compound & symmetry & theory & shear elastic modulus [GPa] \\
\hline
C$_{18}$H$_{36}$Sc$_{2}$O$_{18}$S$_{6}$ & P$\bar{1}$ & ML-r2SCAN+rVV10 & 8.7 \\
ScRh$_{2}$In$_{2}$ & P$\bar{3}$m1 & ML-DFT (r2SCAN) & 42.0 \\
Er2CoB6 & P4/mbm & ML-DFT (r2SCAN) & 176 \\
Li9Ta6Os3O25 & Cmmm & ML-DFT (r2SCAN) & 87 \\
La$_{3}$Pd$_{4}$Zn$_{4}$ & Immm & ML-DFT (r2SCAN) & 17.9 \\
AgNi$_{2}$Se$_{4}$ & P2/m & ML-DFT (r2SCAN) & 20.9 \\
Ir$_{2}$Li$_{2}$Sn & Pbcn & ML-DFT (r2SCAN) & 49 \\
CaZnTeS & P3m1 & ML-DFT (r2SCAN) & 10.8 \\
MnCr2Ge2AsRh11 & Pmmn & ML-DFT (r2SCAN) & 98 \\
HfNb$_{5}$ & P$\bar{3}$m1 & ML-DFT (r2SCAN) & 27.9 \\
CSO$_{4}$ & Ima2 & ML-DFT (r2SCAN) & 6.9 \\
Pd$_{15}$ZnSb$_{4}$ & P4/mmm & ML-DFT (r2SCAN) & 52 \\
Y$_{3}$Cu$_{3}$Zn & C2/m & ML-DFT (PBEsol) & 20.4 \\
Sn$_{2}$I$_{3}$O$_{8}$ & R$\bar{3}$m & ML-DFT (r2SCAN) & 18.3 \\
Pd$_{6}$Au$_{3}$Pb & P2$_{1}$/m & ML-DFT (r2SCAN) & 35.5 \\
BaAg$_{15}$B$_{7}$As$_{8}$S$_{31}$ & P1 & ML-hybrid DFT (HSE06) & 14.6 \\
KB4CN3 & Cmcm & ML-DFT (r2SCAN) & 57 \\
NaTlS2 & I-42d & ML-r2SCAN+rVV10 & 7.4 \\
K$_{5}$Sc$_{3}$F$_{14}$ & P4/mnc & ML-DFT (r2SCAN) & 20.5 \\
Ba$_{3}$MnWMoO$_{9}$ & P4mm & ML-DFT (r2SCAN) & 77 \\
ZrAgSn & Pnma & ML-DFT (r2SCAN) & 41.0 \\
Ca$_{3}$AuGe$_{3}$ & Pmmn & ML-DFT (r2SCAN) & 37.2 \\
Ca2VBe2Ge3 & Cmcm & ML-DFT (PBEsol) & 52 \\
Pt$_{15}$Si$_{2}$O$_{19}$ & P$\bar{3}$1m & ML-r2SCAN+U & 57 \\
LaIn$_{3}$S$_{6}$ & P2$_{1}$/m & ML-DFT (r2SCAN) & 27.5 \\
Mg$_{16}$Al$_{5}$Pt$_{9}$Au$_{3}$ & Immm & ML-DFT (r2SCAN) & 42.6 \\
Y$_{7}$Mg$_{24}$Zn$_{4}$Sn$_{2}$ & Pmm2 & ML-DFT (r2SCAN) & 29.3 \\
Zr$_{2}$Ti$_{3}$VCu$_{12}$ & Fmm2 & ML-DFT (r2SCAN) & 55 \\
MgNi6Si6 & P6/mmm & ML-DFT (r2SCAN) & 87 \\
Ba$_{3}$Be$_{10}$Si$_{3}$Ge$_{2}$Rh$_{2}$ & Pmmn & ML-DFT (r2SCAN) & 55 \\
Sc$_{4}$MgIr$_{2}$ & R$\bar{3}$m & ML-DFT (r2SCAN) & 30.4 \\
IrAl$_{6}$Ge$_{2}$ & P$\bar{6}$2m & ML-DFT (PBEsol) & 47.3 \\